Machine-learning estimates, not calculations

compound  theory  remark  work of separation [J/m²]
Ni(001) on Sc2Si2O7(110) (thortveitite structure)  ML-predicted r²SCAN+rVV10  this method failed a lab check: a work of adhesion's change between two substrates  1.21
film of In (001) [I4/mmm] on CrB (111) [Cmcm]  ML-predicted r²SCAN+rVV10  -  1.97
film of V2C (110) [Pbcn] on WN (0001) [P-6m2]  ML-predicted r²SCAN+rVV10  -  6.07
Zr (0001)/NaF (001) interface  ML-predicted r²SCAN+rVV10  this method failed a lab check: a work of adhesion's change between two substrates  0.59
P4/mmm CuAu(001) on Pnma TiB(001)  ML-predicted r²SCAN+rVV10  -  4.11
film of HfO2 (110) [Pca2_1] on BaZnF4 (010) [Cmc2_1]  ML-predicted r²SCAN+rVV10  -  1.2
film of Cr2AlC (10-10) [P6_3/mmc] on Ta4AlC3 (0001) [P6_3/mmc]  ML-predicted r²SCAN+rVV10  -  2.99
film of ZrAl3 (101) [I4/mmm] on Ti2O (01-11) [P-3m1]  ML-predicted r²SCAN+rVV10  -  2.64
film of ScVO4 (101) [I4_1/amd] on SrF2 (111) [Fm-3m]  ML-predicted r²SCAN+rVV10  -  0.95
P-3m1 SnS2(0001) on F-43m HfPdSn(110)  ML-predicted r²SCAN+rVV10  -  1.8
film of Ag (100) [Fm-3m] on Ba2ZrO4 (001) [I4/mmm]  ML-predicted r²SCAN+rVV10  this method failed a lab check: work of separation  0.73
Pb (001)/NbSi2 (0001) interface  ML-predicted r²SCAN+rVV10  this method has passed no lab check, and failed one on pairs that react  1.59